Properties predicted by machine learning for possibly hypothetical materials (not first-principles results):

[ML-r²SCAN+rVV10] bilayer TiCl2 (remark: this method failed a lab check): work of adhesion (Wad) = 0.198 J/m^2
[ML-r²SCAN+rVV10] bilayer TaGe3 (remark: this method failed a lab check): work of adhesion (Wad) = 0.404 J/m^2
[ML-r²SCAN+rVV10] bilayer Bi2Te3 (remark: this method failed a lab check): work of adhesion (Wad) = 0.301 J/m^2
[ML-r²SCAN+rVV10] bilayer NiS (remark: this method failed a lab check): work of adhesion (Wad) = 0.454 J/m^2
[ML-r²SCAN+rVV10] bilayer TiFeTe2 (remark: this method failed a lab check): work of adhesion (Wad) = 0.351 J/m^2
[ML-r²SCAN+rVV10] bilayer SnF4 (remark: this method failed a lab check): work of adhesion (Wad) = 0.472 J/m^2
[ML-r²SCAN+rVV10] bilayer Zr5N2I4 (remark: this method failed a lab check): work of adhesion (Wad) = 0.316 J/m^2
[ML-r²SCAN+rVV10] bilayer SrI2 (remark: this method failed a lab check): work of adhesion (Wad) = 0.180 J/m^2
[ML-r²SCAN+rVV10] bilayer YS (remark: this method failed a lab check): work of adhesion (Wad) = 0.372 J/m^2
[ML-r²SCAN+rVV10] bilayer CaHBr (remark: this method failed a lab check): work of adhesion (Wad) = 0.278 J/m^2
[ML-r²SCAN+rVV10] bilayer WFeCl5 (remark: this method failed a lab check): work of adhesion (Wad) = 0.214 J/m^2
[ML-r²SCAN+rVV10] bilayer MoCu2S4 (remark: this method failed a lab check): work of adhesion (Wad) = 0.282 J/m^2
[ML-r²SCAN+rVV10] bilayer GeI4O12 (remark: this method failed a lab check): work of adhesion (Wad) = 0.692 J/m^2
[ML-r²SCAN+rVV10] bilayer ZnIn2Se4 (remark: this method failed a lab check): work of adhesion (Wad) = 0.340 J/m^2
[ML-r²SCAN+rVV10] bilayer NaW2O2I6 (remark: this method failed a lab check): work of adhesion (Wad) = 0.253 J/m^2